Surrogate-model predictions (not simulated directly).

Task: estimate the ML-DFT (r2SCAN) result for Ag₃UO₄ in No. 139.
Answer: electron effective mass 0.99 m_e

Q: What does ML-r2SCAN+U and HSE06 give for BaSrNi2F8 in P2?
A: The electronic permittivity is 2.32.

Q: What does ML-r2SCAN+rVV10 give for the (10-17) facet of Sn₃TeS₈ in No. 166?
A: The ionization potential is 5.98 eV.

Task: estimate the ML-r2SCAN+U result for the (10-17) facet of Rb₂NaFeF₆ in No. 166.
Answer: ionization potential 6.08 eV

Q: What does an ML model of the study of a defect (r2SCAN, against HSE06's band edges) give for the point defect Clᵢ in La₂MoO₆ in No. 142 (remark: further charges may be stable)?
A: The defect's formation energy in mid-gap, under the growth that favours it is 3.13 eV.

Q: What does ML-r2SCAN+rVV10 give for amorphous Ge48Te47Se5 (remark: a learned potential made the glass)?
A: The formation energy is 0.05 eV/atom.

Task: estimate the ML-r2SCAN+rVV10 result for Sr₂Zn₄CdNiS₈ in No. 121 (remark: without LO-TO splitting).
Answer: highest zone-center phonon 357 cm-1

Q: What does ML-r2SCAN+U give for TaTiVO₇ in No. 1?
A: The formation energy is -2.89 eV/atom.

Task: estimate the ML-HSE06 with spin-orbit coupling where it matters, averaged at 300 K, over all directions result for HfInSbSeS₅ in No. 8 (carriers: holes).
Answer: mean hole mass in HSE06 0.83 mₑ

Task: estimate the ML-r2SCAN and r2SCAN+rVV10 result for ordered Cs₀.₅Li₀.₅Cl in No. 129.
Answer: electronic permittivity 2.60

Task: estimate the ML-DFT (r2SCAN) result for MnPd₃Si₄ in No. 229.
Answer: shear modulus 35.2 GPa

Q: What does ML-hybrid DFT (HSE06) give for Ni₂Tc₃O₈ in No. 12?
A: The predicted band gap is 2.56 eV.

Q: What does ML-DFT (r2SCAN) give for the (01-12) facet of LiYbTi₂₁Ag₇S₄₄ in No. 166?
A: The work function is 5.25 eV.

Task: estimate the ML-r2SCAN with HSE06 band edges result for WN on top of InGaP₂(110) (remark: this method failed a lab check).
Answer: electron barrier 0.64 eV

Q: What does ML-r2SCANh give for Bi₇RhSi₈O₂₈ in No. 1 (remark: without LO-TO splitting)?
A: The highest zone-center phonon is 1108 cm-1.

Q: What does ML-r2SCAN+rVV10 give for TlAsS₂(001) covered by ZnSb(100) (remark: this method failed a lab check)?
A: The work of separation is 0.34 J/m².

Task: estimate the ML-r2SCAN+rVV10 with HSE06 band edges result for Ca₂SiO₄(100)/tetragonal PbTiO₃(100).
Answer: valence offset (film less substrate) -1.26 eV

Q: What does an ML model of the study of a defect (r2SCAN+rVV10, against HSE06's band edges, with one trapped carrier's self-interaction removed) give for Br on Se's site in Zn2TeSe in P-4m2 (remark: further charges may be stable)?
A: The defect's formation energy in mid-gap, under the growth that favours it is 0.36 eV.

Task: estimate the ML-DFT (r2SCAN) result for Ru₂Si on top of 6H-SiC(000-1).
Answer: interface energy 1.49 J/m²

Task: estimate the ML-DFT (r2SCAN) result for the (101) surface of ErTiGe in P4/nmm.
Answer: surface energy 1.72 J/m2

Q: What does an ML model of a dielectric-dependent hybrid+SOC give for SrTiO3/SrSn0.5Ti0.5O3 on BaTi0.5Ge0.5O3(001) (remark: this method failed a lab check)?
A: The electron barrier from the first layer into the second is 1.19 eV.

Q: What does ML-DFT (r2SCAN) give for ScB2 on InP(110)?
A: The interface energy is 0.88 J/m².

Task: estimate the ML-r2SCAN with HSE06 band edges result for NbPt₂ on top of ZnSe(001) (remark: this method failed a lab check).
Answer: electron barrier 1.33 eV

Task: estimate the ML-r2SCAN+rVV10 result for the (010) facet of Ba₃Bi₂O in No. 55.
Answer: ionization potential 1.71 eV

Q: What does ML-DFT (r2SCAN) give for TlBiTiO4 in P21/c?
A: The predicted band gap is 2.67 eV.

Q: What does ML-hybrid DFT (HSE06) give for BaCd₂Cl₆ in No. 162?
A: The predicted band gap is 5.41 eV.

Task: estimate the ML-r2SCAN+rVV10 result for 4H SiC(10-10) covered by WSi₂(001) (remark: this method failed a lab check).
Answer: work of separation 3.43 J/m²

Q: What does ML-r2SCAN+rVV10 give for KPrTe₂ in No. 166?
A: The shear modulus is 18.4 GPa.

Q: What does ML-DFT (r2SCAN) give for Cs₂KRbF₅ in No. 2 (remark: without LO-TO splitting)?
A: The highest zone-center phonon is 342 cm-1.

Task: estimate the ML-DFT (r2SCAN) result for Pt₃Zn₂Al in No. 65.
Answer: plasma frequency 7.13 eV

Q: What does ML-DD-RSH-CAM give for the point defect V_F in scandium fluoride in No. 176 (remark: further charges may be stable)?
A: The transition level above valence band (0/-1) is 9.34 eV.

Q: What does ML-r2SCAN+rVV10 give for Cs₂KIrI₆ in No. 225?
A: The predicted band gap is 1.63 eV.